Surrogate-model predictions

| Formula | Functional | Work of separation W_sep [J m-2] |
|---|---|---|
| Fm-3m ErSb(100) on Im-3m Fe(100) | ML-predicted r2SCAN+rVV10 | 2.14 |